compound; symmetry; case; functional; remark; result
CsKCa₂Y₂Cl₁₂; P2₁/m; -; ML-HSE06; -; predicted band gap 6.1 eV
vesignieite (BaCu₃V₂O₈(OH)₂); C2/m; -; ML-r²SCAN; -; energy of formation -1.8 eV/atom
LaScO₃ (100) (orthorhombic perovskite structure) covered by W (110); -; -; ML-r2SCAN+rVV10 with HSE06 band edges; -; electron barrier 1.7 eV
InCuZn₆; P4/mmm; -; ML-r²SCAN; -; energy of formation 0.0 eV/atom
NbB on Ge(110); -; -; ML-r2SCAN with HSE06 band edges; this method failed a lab check; electron barrier 0.5 eV
Si₇Ag₁₆GeP₁₆; I-42d; Ag antisite on the Si site; ML-r2SCAN with HSE06 band edges; further charges may be stable; transition level above valence band (+1/0) 0.1 eV
amorphous Bi₂₇.₃Te₇.₂Si₃.₄O₆₂.₁; -; -; ML-r2SCAN+rVV10; a learned potential made the glass; formation energy -1.5 eV/atom
amorphous B34Al30Y22Si14 oxide; -; -; ML-r2SCAN+rVV10; a learned potential made the glass; formation energy -3.1 eV/atom
Rb₃LaCe₂S₆; C2/m; -; ML-r2SCAN and r2SCAN+rVV10; -; static permittivity 11
ordered Zn₀.₅Mg₀.₅Se; P-4m2; temperature: 300 K; ML-r²SCAN; -; isotopically pure lattice thermal conductivity 15 W/(m K)
perovskite BiInO₃; Pna2₁; neutral O vacancy, under oxygen-rich conditions; ML-r²SCAN; -; defect formation energy 4.0 eV
Al4CoNi4Ge8Ir3; Cm; -; ML-r²SCAN; -; shear modulus 72 GPa
BaCo₂Ga₂; Fddd; -; ML-r²SCAN; -; energy of formation -0.2 eV/atom
bilayer of In₃Se₄; -; -; ML-r2SCAN+rVV10; this method failed a lab check; work of separation 0.32 J/m²
cubic CaTe (100)/orthorhombic Sc₂S₃ (001) interface; -; -; ML-r2SCAN+rVV10 with HSE06 band edges; -; valence offset (film less substrate) 1.0 eV
Ni₁₆TlGe₁₅; Pm; -; ML-r²SCAN; -; predicted band gap 0.0 eV